Machine-learning estimates, not calculations

monoclinic HfO2, first-neighbour pair formed by the S_O substitutional defect and Mo on the Hf sublattice by ML-HSE06 (remark: shallow levels aren't counted) -> transition level below conduction band (+1/0) 2.61 eV